Rough figures, taken from calculations and perturbed at random

Formula	System	Theory	Remark	Binding energy (positive if they attract) (between neutral defects) [eV]
monoclinic HfO2	complex formed by a S dopant on an O site and the H interstitial (S_{O}–H_{i})	approximate HSE06	a level of S_O–H_i may be missing	0.2